ML-r2SCAN with HSE06 band edges predicts that an O-on-N antisite in rhombohedral Al3O3N in R-3m, #166 (growth conditions giving the lowest defect formation energy) (remark: further charges may be stable) has a charge-state +1 formation energy (EF at the VB maximum) of -3.08 eV.
ML-r2SCAN with HSE06 band edges gives a substitutional Si impurity at the Ti site in orthorhombic titanium(IV) oxide in Pbca, #61 (growth conditions giving the lowest defect formation energy) (remark: further charges may be stable) a charge-state +1 formation energy (EF at the VB maximum) of 0.36 eV.
ML-r2SCAN with HSE06 band edges gives H at an interstitial site in orthorhombic CaCo2O4 in Pnma, #62 (growth conditions giving the lowest defect formation energy) (remark: further charges may be stable) a charge-state +1 formation energy (EF at the VB maximum) of -0.17 eV.
ML-r2SCAN with HSE06 band edges gives H at an interstitial site in orthorhombic La3AlO6 in Cmc21, #36 (growth conditions giving the lowest defect formation energy) (remark: further charges may be stable) a charge-state +1 formation energy (EF at the VB maximum) of -2.03 eV.
ML-r2SCAN with HSE06 band edges predicts that the Nb self-interstitial in monoclinic ScNbO2(SeO3)2 in P21/c, #14 (growth conditions giving the lowest defect formation energy) (remark: further charges may be stable) has a charge-state +1 formation energy (EF at the VB maximum) of 3.12 eV.
ML-r2SCAN with HSE06 band edges predicts that interstitial H in Zr2Pt2GaBi in I-42d (in the growth that favours it most) (remark: further charges may be stable) has a charge-state +1 formation energy (EF at the VB maximum) of 0.70 eV.
ML-r2SCAN+rVV10 with HSE06 band edges gives F on S's site in PS in P-6m2 (in the growth that favours it most) (remark: further charges may be stable) a charge-state +1 formation energy (EF at the VB maximum) of 0.70 eV.
ML-r2SCAN with HSE06 band edges gives a substitutional Cl impurity at the S site in wurtzite-kesterite CZSiS (growth conditions giving the lowest defect formation energy) (remark: further charges may be stable) a charge-state +1 formation energy (EF at the VB maximum) of 0.00 eV.
ML-r2SCAN+rVV10 with HSE06 band edges gives Te on Cd's site in Be3Cd10Te8S5 in I-42m (in the growth that favours it most) (remark: further charges may be stable) a charge-state +1 formation energy (EF at the VB maximum) of 0.96 eV.
ML-r2SCAN with HSE06 band edges predicts that a vacancy on the O sublattice in trigonal RaSi4O9 in P321, #150 (growth conditions giving the lowest defect formation energy) (remark: further charges may be stable) has a charge-state +1 formation energy (EF at the VB maximum) of -1.53 eV.
ML-r2SCAN+rVV10 with HSE06 band edges gives a vacancy on the Sn sublattice in monoclinic Ag2SnTe3 in Cc, #9 (growth conditions giving the lowest defect formation energy) (remark: further charges may be stable) a charge-state +1 formation energy (EF at the VB maximum) of 1.62 eV.
ML-r2SCAN+rVV10 with HSE06 band edges predicts that a substitutional F impurity at the Se site in tetragonal Ga2SbSe4 in P4/nnc, #126 (growth conditions giving the lowest defect formation energy) (remark: further charges may be stable) has a charge-state +1 formation energy (EF at the VB maximum) of 0.07 eV.
ML-r2SCAN+rVV10 with HSE06 band edges predicts that a substitutional F impurity at the S site in orthorhombic InSbS3 in Pnma, #62 (growth conditions giving the lowest defect formation energy) (remark: further charges may be stable) has a charge-state +1 formation energy (EF at the VB maximum) of -1.04 eV.
ML-r2SCAN with HSE06 band edges predicts that a substitutional Cl impurity at the O site in tetragonal strontium metagermanate in I41/a, #88 (growth conditions giving the lowest defect formation energy) (remark: further charges may be stable) has a charge-state +1 formation energy (EF at the VB maximum) of -0.90 eV.
ML-r2SCAN with HSE06 band edges gives a substitutional F impurity at the S site in orthorhombic BaCuScS3 in Cmcm, #63 (growth conditions giving the lowest defect formation energy) (remark: further charges may be stable) a charge-state +1 formation energy (EF at the VB maximum) of 0.28 eV.
ML-r2SCAN with HSE06 band edges predicts that a substitutional Al impurity at the Mg site in tetragonal Ag2MgGeS4 in I-4, #82 (growth conditions giving the lowest defect formation energy) (remark: further charges may be stable) has a charge-state +1 formation energy (EF at the VB maximum) of -0.87 eV.
ML-r2SCAN with HSE06 band edges predicts that a substitutional Cr impurity at the Si site in trigonal BaCa2MgSi2O8 in P-3, #147 (growth conditions giving the lowest defect formation energy) (remark: further charges may be stable) has a charge-state +1 formation energy (EF at the VB maximum) of -1.68 eV.
ML-r2SCAN+rVV10 with HSE06 band edges gives a vacancy on the Sc sublattice in orthorhombic Sc2Se2S in Pnma, #62 (growth conditions giving the lowest defect formation energy) (remark: further charges may be stable) a charge-state +1 formation energy (EF at the VB maximum) of 1.89 eV.
ML-r2SCAN with HSE06 band edges predicts that a substitutional Fe impurity at the Y site in tetragonal yttrium sulfofluoride in P4/nmm, #129 (growth conditions giving the lowest defect formation energy) (remark: further charges may be stable) has a charge-state +1 formation energy (EF at the VB maximum) of 1.47 eV.
ML-r2SCAN+rVV10 with HSE06 band edges gives H at an interstitial site in orthorhombic Li8Sb2Te in Immm, #71 (growth conditions giving the lowest defect formation energy) (remark: further charges may be stable) a charge-state +1 formation energy (EF at the VB maximum) of 1.13 eV.
ML-r2SCAN with HSE06 band edges predicts that a substitutional Cr impurity at the Sr site in orthorhombic Sr4MgSi2N6 in Fddd, #70 (growth conditions giving the lowest defect formation energy) (remark: further charges may be stable) has a charge-state +1 formation energy (EF at the VB maximum) of 0.75 eV.
ML-r2SCAN with HSE06 band edges gives a substitutional S impurity at the P site in orthorhombic BeSnP14 in Pnma, #62 (growth conditions giving the lowest defect formation energy) (remark: further charges may be stable) a charge-state +1 formation energy (EF at the VB maximum) of 0.01 eV.
ML-r2SCAN with HSE06 band edges predicts that a substitutional Pm impurity at the La site in monoclinic LaY7O12 in C2/c, #15 (growth conditions giving the lowest defect formation energy) (remark: further charges may be stable) has a charge-state +1 formation energy (EF at the VB maximum) of -0.79 eV.
ML-r2SCAN with HSE06 band edges predicts that interstitial Bi in Bi3AsO7 in P-1 (in the growth that favours it most) (remark: further charges may be stable) has a charge-state +1 formation energy (EF at the VB maximum) of 2.23 eV.